Predictions of a model fitted to DFT for possibly hypothetical materials (not first-principles results).

When the (100) surface of Sr3GaSbSe3 [I-43m] is calculated with ML-r2SCAN+rVV10, the ionization potential (IP) is 4.2 eV. We ran ML-r2SCAN meta-GGA on ZrO5S(101) [P-1] and found that its ionization potential (IP) is 8.4 eV. We ran ML-r2SCAN+U on HgRbNaCl4(01-1) [P-1] and found that its ionization potential (IP) is 7.0 eV. We ran ML-r2SCAN meta-GGA on Bi2KAs3O11(111) [Pn-3] and found that its ionization potential (IP) is 6.7 eV. We ran ML-r2SCAN+rVV10 on NaAsI4(010) [C2/c] and found that its ionization potential (IP) is 6.4 eV. When RhAlY2O6(121) [P2_1/m] is calculated with ML-r2SCAN meta-GGA, the ionization potential (IP) is 5.2 eV. We ran ML-r2SCAN+rVV10 on Zn2LiIBr2ClF(111) [P2_1/m] and found that its ionization potential (IP) is 6.7 eV. We ran ML-DFT (PBEsol) on the (010) surface of Li2Mg2AlV3O12 [Cc] and found that its ionization potential (IP) is 7.2 eV. We ran ML-r2SCAN+U on the (001) surface of NiFeGaO4 [P4122] and found that its ionization potential (IP) is 5.7 eV. When the (001) surface of Y2BiInO6 [P21/c] is calculated with ML-r2SCAN meta-GGA, the ionization potential (IP) is 4.9 eV. We ran ML-r2SCAN+rVV10 on SnPb3Cs6Te(10-10) [P6_3mc] and found that its ionization potential (IP) is 2.0 eV. When LaHg2LiTe4(230) [Pmn2_1] is calculated with ML-r2SCAN meta-GGA, the ionization potential (IP) is 5.4 eV.